Estimated by a model fitted to DFT

| formula | symmetry | case | functional | remark | result |
|---|---|---|---|---|---|
| theta-Al₂O₃ | - | Li_{Al}-K_{Al} complex | ML-hybrid DFT (HSE06) | - | binding energy (positive if they attract) (Fermi level at the conduction band's bottom) -1.43 eV |
| bulk 2H-WSe₂ | P6₃/mmc | Cuᵢ diffusion, neutral charge state | ML-estimated DFT (r2SCAN) | - | migration barrier 0.76 eV |
| 3C-SiC | F-43m | Ti on Si's site next to interstitial Cr | ML-hybrid DFT (HSE06) | - | binding energy (positive if they attract) (Ti_Si(0) + Cr_i(+1) → Ti_Si–Cr_i(+1)) 0.6 eV |
| 2H-AlN | - | Mnᵢ-I_{N} complex | estimated hybrid DFT (HSE06) | - | binding energy (positive if they attract) (I_N(0) + Mn_i(0) → I_N–Mn_i(0)) 0.55 eV |
| InGaZnO₄ | P2/m | Sb_{Zn}-Sb_{In} complex, chemically ordered alloy | ML-hybrid DFT (HSE06) | - | binding energy (positive if they attract) (between neutral defects) -0.4 eV |
| sinoite (Si₂N₂O) | - | Sr_{Si}-B_{Si} complex | estimated hybrid DFT (HSE06) | - | binding energy (positive if they attract) (between neutral defects) 1.83 eV |
| zinc-blende SiGe | F-43m | Mg on Si's site next to Sb on Si's site, an ordered alloy | ML-estimated hybrid DFT (HSE06) | - | binding energy (positive if they attract) (Fermi level at the conduction band's bottom) 0.55 eV |
| low quartz (SiO₂) | - | Liᵢ-Hᵢ complex | ML-hybrid DFT (HSE06) | - | binding energy (positive if they attract) (Fermi level at the conduction band's bottom) -0.13 eV |
| monoclinic Ga₂O₃ | - | N_{O}-C_{O} complex | surrogate hybrid DFT (HSE06) | - | binding energy (positive if they attract) (C_O(0) + N_O(-1) → C_O–N_O(-1)) 1.13 eV |
| rock-salt MgO | Fm3̄m | vacancy-mediated P diffusion on the O sublattice, 1- charge state | ML-estimated DFT (r2SCAN) | - | migration barrier 4.95 eV |
| HfSiO4 | I41/amd | Ni on Hf's site next to a vacancy of O | ML-hybrid DFT (HSE06) | - | binding energy (positive if they attract) (Fermi level at the valence band's top) 0.45 eV |
| anatase (TiO₂) | - | Nᵢ-Be_{Ti} complex | ML-estimated hybrid DFT (HSE06) | shallow levels aren't counted | transition level above valence band (0/-1) 2.74 eV |